Estimates, from a fitted model

# ML-estimated band gap [eV]; ML-estimated room-temperature thermal conductivity [W/(m K)]; ML-estimated modulus of rigidity [GPa]; ML-estimated maximum zone-centre phonon frequency [cm^-1]; ML-estimated compression modulus [gigapascals]
Na2CuAsS3 is 2.0 0.83 13.2 400 27.4
Sb0.6Bi0.4SeI is 1.5 0.63 11.1 210 22.5
Sb2PdS6 is 1.1 4.61 19.2 410 33.7
NiYbNaS3 is 1.3 1.90 25.8 340 57
V2Ce2SrSe11 is 0.78 0.83 18.4 320 42.3
AgIn2CsO4 is 2.3 2.29 30.0 620 89
Cd0.03Be0.97Ag2GeS4 is 2.9 0.77 24.3 540 72
Cs2ZnAgC5S4.7I0.3N5 is 3.9 0.93 7.2 2000 14.2
Bi1.6In0.4O3 is 2.7 1.21 34.4 620 73
Ni1.7Mg0.3Te3O8 is 3.6 2.02 30.8 790 55
LiNbSe2O7 (space group Cmc21) is 3.8 1.56 31.8 960 37.6
EuSm1.94Gd0.06Se4 is 1.5 1.09 30.4 200 63
Ta3K3Ge2O13 is 4.2 1.85 57 980 108
Zr0.25Ti0.75O2 is 3.4 3.17 82 810 177
CeCl0.08F0.92I1.92 is 3.1 1.06 13.2 290 23.9
Li2CsSb is 1.4 1.79 11.2 350 16.5